Machine-learning estimates, not calculations

Task: estimate the ML-estimated HSE06 result for the nearest-neighbour pair of the Mn_C substitutional defect and P at a site normally held by C in 4H-SiC in P63mc (remark: shallow levels aren't counted).
Answer: thermodynamic +2/+1 level above the valence band 1.25 eV

Task: estimate the ML-predicted HSE06 result for interstitial Cu next to interstitial Li in monoclinic HfO2 (remark: shallow levels aren't counted).
Answer: 0/-2 charge-state transition energy above the VBM 5.6 eV

Q: What does estimated HSE06 give for Zr at an Al site next to an extra, interstitial N atom in α-Al2O3?
A: The charge-conserving binding energy for Zr_Al(0) + N_i(-1) → Zr_Al–N_i(-1) is 0.96 eV.

Q: What does ML-predicted r2SCAN give for migration of interstitial In in CdTe in F-43m (zinc-blende, charge +3)?
A: The hopping barrier for long-range diffusion is 0.98 eV.

Task: estimate the surrogate HSE06 result for a Pd_Si substitution beside Ge replacing a Si atom in diamond cubic Si in Fd-3m (remark: shallow levels aren't counted).
Answer: position of the +1/0 level above the VBM 0.32 eV

Task: estimate the ML-estimated HSE06 result for As on O's site next to interstitial N in bixbyite In2O3 (remark: shallow levels aren't counted).
Answer: distance of the +6/+4 level below the conduction band 2.5 eV

Q: What does ML-predicted HSE06 give for a nearest-neighbor pair of a C atom at an interstitial site and In replacing a Zn atom in wurtzite ZnO in P63mc (remark: shallow levels aren't counted)?
A: The ε(+2/+1) referenced to the valence band edge is 1.16 eV.

Q: What does surrogate HSE06 give for a nearest-neighbor pair of nitrogen replacing an oxygen atom and cadmium in place of one gallium atom in β-Ga2O3 (remark: shallow levels aren't counted)?
A: The transition level above valence band (+3/+2) is 1.27 eV.

Task: estimate the ML-estimated HSE06 result for the C_O-Cr_i complex in quartz (SiO2) in P3221.
Answer: fixed-charge binding energy (q = -2) 1.28 eV

Q: What does estimated HSE06 give for the As_N-Fe_Al pair in wurtzite AlN in P63mc?
A: The binding energy (positive if they attract) (As_N(+2) + Fe_Al(+1) → As_N–Fe_Al(+3)) is 1.21 eV.

Task: estimate the ML-predicted HSE06 result for Y in place of one Ga atom next to an extra, interstitial Cu atom in hexagonal GaN.
Answer: energy gain upon Y_Ga(0) + Cu_i(-1) → Y_Ga–Cu_i(-1) 0.43 eV

Task: estimate the surrogate HSE06 result for Nb on Zr's site next to Nb on Zr's site in monoclinic ZrO2 (remark: shallow levels aren't counted).
Answer: +1/0 thermodynamic level (from VBM) 3.78 eV

Q: What does ML-predicted HSE06 give for the Ca_Zr-W_Hf pair in Hf0.5Zr0.5O2 in hafnia's polar orthorhombic form, with Hf and Zr in alternate (001) planes?
A: The association energy for Ca_Zr(-2) + W_Hf(+2) → Ca_Zr–W_Hf(0) is 0.93 eV.

Task: estimate the ML-predicted HSE06 result for substitutional W on the C site paired with a single S atom replacing C at nearest-neighbour distance in cubic diamond (C) (remark: shallow levels aren't counted).
Answer: transition level for -1/-2 relative to the VBM 4.99 eV

Task: estimate the ML-predicted HSE06 result for a complex of an interstitial Cl atom and substitutional Zr on the Ga site at nearest-neighbour separation in In0.5Ga0.5As, with In and Ga in alternate (001) planes (the real alloy is mostly random).
Answer: fixed-charge binding energy (q = 0) 0.61 eV

Q: What does ML-estimated HSE06 give for C in place of one O atom paired with an extra, interstitial Na atom in anatase (TiO2)?
A: The charge-conserving binding energy for C_O(-2) + Na_i(+1) → C_O–Na_i(-1) is 0.26 eV.